Estimates, from a fitted model

# ML-estimated ΔH_f [eV/atom]
ScCr2: 0.01
HfZn2.73Si0.27: -0.36
Cs3P20: -0.24
Cs6Mo11O36: -2.1
K2PtF4: -2.3
Ti0.3Hf0.7H2: -0.48
K3BO3: -2.2
ZnP (Fm-3m, #225): -0.29
Au4Gd: -0.51
LaPb: -0.74
Ge2N2: -0.18
EuBr3 (R-3, #148): -2.0
IrRu: -0.04
PtSe0.4S1.6: -0.38
KRuO2: -1.3
Gd4S3As2: -2.0
RbGdF4: -4.0
SiPt3: -0.59
Nd4O: -1.2
NaRuO4 (I41/a, #88): -1.1
NiZn2: -0.24
RbMnCl3: -1.9
Ni2B2O5: -2.0
Mg5Ru3: -0.12